Estimates from a network trained on simulations for materials that may not exist (not simulated directly).

AlSb–In<sub>0.625</sub>Ga<sub>0.375</sub>As<sub>0.625</sub>P<sub>0.375</sub> heterointerface, pseudomorphic on InP(110) by ML-HSE06 + spin-orbit coupling (remark: this method failed a lab check) → hole barrier from the first layer into the second 0.6 eV
Al<sub>0.5625</sub>Ga<sub>0.4375</sub>As<sub>0.5</sub>P<sub>0.5</sub>–In<sub>0.5625</sub>Al<sub>0.4375</sub>As heterointerface, pseudomorphic on GaAs(001) by ML-HSE06 + spin-orbit coupling (remark: this method failed a lab check) → hole barrier from the first layer into the second -0.4 eV
Si0.09375Ge0.90625/In0.125Ga0.875As on InP(001) by ML-HSE06 + spin-orbit coupling (remark: this method failed a lab check) → hole barrier from the first layer into the second 0.5 eV
Al<sub>0.5</sub>Ga<sub>0.5</sub>As<sub>0.4375</sub>Sb<sub>0.5625</sub>–InAs<sub>0.5</sub>P<sub>0.5</sub> heterointerface, pseudomorphic on InP(001) by ML-HSE06 + spin-orbit coupling (remark: this method failed a lab check) → hole barrier from the first layer into the second 0.4 eV
GaSb–In<sub>0.5625</sub>Ga<sub>0.4375</sub>As<sub>0.625</sub>P<sub>0.375</sub> heterointerface, pseudomorphic on InP(110) by ML-HSE06 + spin-orbit coupling (remark: this method failed a lab check) → hole barrier from the first layer into the second 1.0 eV
GaAs<sub>0.0625</sub>Sb<sub>0.9375</sub>–AlAs<sub>0.0625</sub>Sb<sub>0.9375</sub> heterointerface, pseudomorphic on In<sub>0.475</sub>Al<sub>0.525</sub>As(001) by ML-HSE06 + spin-orbit coupling (remark: this method failed a lab check) → hole barrier from the first layer into the second 0.5 eV
Si<sub>0.21875</sub>Ge<sub>0.78125</sub>–AlAs<sub>0.1875</sub>Sb<sub>0.8125</sub> heterointerface, pseudomorphic on InAs(110) by ML-HSE06 + spin-orbit coupling (remark: this method failed a lab check) → hole barrier from the first layer into the second 0.6 eV
In<sub>0.375</sub>Al<sub>0.625</sub>As<sub>0.5625</sub>P<sub>0.4375</sub>–Al<sub>0.625</sub>Ga<sub>0.375</sub>As<sub>0.5625</sub>Sb<sub>0.4375</sub> heterointerface, pseudomorphic on InP(001) by ML-HSE06 + spin-orbit coupling (remark: this method failed a lab check) → hole barrier from the first layer into the second -0.5 eV
Al0.875Ga0.125P0.6875Sb0.3125/GaP0.3125Sb0.6875 on GaAs(110) by ML-HSE06 + spin-orbit coupling (remark: this method failed a lab check) → hole barrier from the first layer into the second -0.9 eV
GaAs<sub>0.875</sub>P<sub>0.125</sub>–Si<sub>0.59375</sub>Ge<sub>0.40625</sub> heterointerface, pseudomorphic on In<sub>0.1875</sub>Al<sub>0.1875</sub>Ga<sub>0.625</sub>As(110) by ML-HSE06 + spin-orbit coupling (remark: this method failed a lab check) → hole barrier from the first layer into the second -0.2 eV
Al<sub>0.0625</sub>Ga<sub>0.9375</sub>As<sub>0.0625</sub>Sb<sub>0.9375</sub>–In<sub>0.625</sub>Al<sub>0.25</sub>Ga<sub>0.125</sub>As<sub>0.5625</sub>Sb<sub>0.4375</sub> heterointerface, pseudomorphic on GaSb(001) by ML-HSE06 + spin-orbit coupling (remark: this method failed a lab check) → hole barrier from the first layer into the second 0.3 eV
InP/Al0.4375Ga0.5625As on InP(001) by ML-HSE06 + spin-orbit coupling (remark: this method failed a lab check) → hole barrier from the first layer into the second -0.4 eV